Estimates, from a fitted model

ML-estimated band-gap energy [electron volts]
CsY$_2$GaSe$_5$ is 2.10
Cs4FeS3O10 is 3.10
CsSn$_{0.62}$Pb$_{0.38}$I$_3$ is 1.31
ZnH$_{12}$C$_8$S$_4$ is 3.45
Rb$_{0.85}$Cs$_{0.15}$Br is 6.79
Dy2SiO5 is 6.35
InCuSe$_{1.06}$S$_{0.94}$ [I-42d, tetragonal] is 1.20
Mg3Sb2S7 is 2.09
AlCoTe$_4$Au$_2$ is 0.65
Mn$_3$Tl$_2$AgPS$_7$ is 2.14
DyV0.4N0.6O4 is 3.49
Nd3Mo(ClS2)3 is 1.93
Pb$_{0.91}$Eu$_{0.09}$S is 0.82
Ge$_{0.06}$Zn$_{0.94}$O is 3.37
SiBi$_{0.9}$Sb$_{0.1}$Te$_3$ is 0.30
ScAgP$_2$Se$_{5.82}$S$_{0.18}$ is 1.59